Estimated by a model fitted to DFT

Cu on Be's site next to In on Be's site in wurtzite BeO was studied in surrogate HSE06, where its binding energy (positive if they attract) (Cu_Be(-1) + In_Be(-1) → Cu_Be–In_Be(-2)) equals 0.09 eV.
Within ML-r2SCAN, diffusing Cl interstitials with charge +1 in La2O3 (P-3m1) (hexagonal) is found to have a hopping barrier for long-range diffusion of 1.2 eV.
Within estimated HSE06, the Mg_Y-Cl_i pair in bixbyite Y2O3 (remark: shallow levels aren't counted) is found to have a 0/-1 level below the conduction band minimum of 3.19 eV.
Within ML-predicted HSE06, a Si atom occupying a Ga site paired with a V_N vacancy in alpha-GaN is found to have a binding energy (positive if they attract) (Si_Ga(+1) + v_N(+3) → Si_Ga–v_N(+4)) of -1.58 eV.
Within ML-HSE06, Lu on Si's site next to Nb on Si's site in β-Si3N4 (P63/m) is found to have an energy released by the reaction Lu_Si(-1) + Nb_Si(0) → Lu_Si–Nb_Si(-1) of 0.26 eV.
Within ML-estimated r2SCAN, La migration by the interstitial mechanism in WS2 (P63/mmc) (bulk 2H, charge +3) is found to have a rate-limiting migration barrier of 1.62 eV.
Within ML-predicted HSE06, the Cu interstitial next to Be on the Ti sublattice in anatase TiO2 (remark: shallow levels aren't counted) is found to have a thermodynamic charge transition level (+1/0) from the valence band of 1.07 eV.
Within estimated HSE06, a missing O atom next to an extra, interstitial K atom in wurtzite ZnO (P63mc) (remark: shallow levels aren't counted) is found to have a +3/+1 thermodynamic level (from VBM) of 1.13 eV.